Surrogate-model predictions

estimated HSE06 gives the 1NN complex of one Ba atom in place of a host Al atom with a vacancy left by a missing Al atom in α-Al2O3 a neutral binding energy of 3.03 eV. ML-estimated HSE06 predicts that F substituting for O paired with one Co atom in an interstitial position at nearest-neighbour distance in MgO (space group Fm-3m) has a pair binding energy (F_O(+1) + Co_i(-1) → F_O–Co_i(0)) of 1.06 eV.